| Crystal | Symmetry | Case | Functional | Remark | Result |
|---|---|---|---|---|---|
| Cd(0001) on top of wurtzite-type AlN(11−20) | - | - | ML-r2SCAN+rVV10 with HSE06 band edges | - | n-type Schottky barrier height 2.71 eV |
| BaF2(111) (Fm-3m)/KCl(100) (Fm-3m) heterojunction | - | - | ML-r2SCAN+rVV10 with HSE06 band edges | - | valence band offset Ev(film) − Ev(substrate) -1.71 eV |
| Cr6C2N | P-31m | - | ML-r²SCAN | - | formation energy -0.11 eV per atom |
| Ge(111)/Ta2AlC interface | - | - | ML-r²SCAN | - | interfacial energy 0.64 J m⁻² |
| Al2Cl18Cs6Fr3Ga | Imma, No. 74 | - | ML-r2SCAN+rVV10 | - | estimated band gap Eg 3.85 eV |
| As3NiTh | I4mm, No. 107 | - | ML-r²SCAN | - | plasma frequency 4.52 eV |
| Fe4O9Tl2 | P1, No. 1 | - | ML-r²SCAN | - | K0 150 GPa |
| (001)-oriented CaO4Sc2 surface | Pnma, No. 62 | - | ML-RPBE | - | O adsorption energy (RPBE) 2.11 eV |
| NOsRe4 | Pmm2, No. 25 | - | ML-r2SCAN, quasi-harmonic to first order | - | r2SCAN-calculated average linear thermal expansivity at T = 300 K 4.9 ppm/K |
| BeS2Zn | I-42d, No. 122 | - | ML-r²SCAN | - | hole effective mass 0.78 m0 |
| Amm2 BaTiO3(010) on C2/c BiVO4(010) | - | - | ML-r2SCAN+rVV10 | this method failed a lab check | separation work 1.45 J m⁻² |
| largely disordered La3Ir on top of amorphous HfSiO4 | - | - | ML-r²SCAN | a learned potential made the glass; this method failed a lab check | effective metal work function 3.63 eV |
| GeBi2Te4 | R3m | Ge and Bi on each other's sites, charge: 0 | ML-r2SCAN+rVV10 | - | close anti-site pair energy 0.04 eV |
| F10SrTe2 | C2/c, No. 15 | - | ML-r2SCAN and r2SCAN+rVV10 | - | electronic contribution to the dielectric constant 2.54 |
| K2SrF4 | I4/mmm | - | ML-HSE | - | estimated band gap Eg 7.76 eV |
| CsK3S32Sc20 | C2/m, No. 12 | - | ML-HSE | - | estimated band gap Eg 2.45 eV |
| Ba4O10Sn3 | I4/mmm, No. 139 | C_{O} center | ML-HSE | further charges may be stable | ε(0/1−) − Ev 2.83 eV |
| (001)-oriented C12H13CsO9 surface | P-1, No. 2 | - | ML-r²SCAN | - | ionisation energy 5.61 eV |
| La4BiS2 | Cmcm | (131) surface | ML-r²SCAN | - | E_vac − EF 2.78 eV |
| InGaP2(110)/RhAs interface | - | - | ML-r2SCAN with HSE06 band edges | this method failed a lab check | n-type Schottky barrier height 0.89 eV |
| Ca2HfO4 | Pbam, No. 55 | Rh_{Hf} center | ML-HSE | further charges may be stable | ε(0/1−) − Ev 1.94 eV |
| a-As0.43Se0.34S0.23 | - | - | ML-r2SCAN+rVV10 | a learned potential made the glass | material density 3.94 g/cm³ |
| (110)-oriented CaCd8Se16Te8Zn15 surface | P1, No. 1 | - | ML-r²SCAN | - | surface formation energy 0.33 J m⁻² |
| CrFeO6Te | P42nm, No. 102 | - | ML-r2SCAN+U | - | electron effective mass m* 4.7 m0 |